A fitted model's guesses for known or invented materials.

| crystal | symmetry | method | predicted energy gap [eV] |
|---|---|---|---|
| TaPd4PtSc2Bi | Amm2 | ML-DFT-PBEsol | 0.00 |
| Ca4VAs4 | #18 | ML-DFT-r2SCAN | 0.06 |
| Hf8Cu6O5 | Fd-3m | ML-DFT-r2SCAN | 0.00 |
| YZrSi2Ag | #99 | ML-DFT-r2SCAN | 0.00 |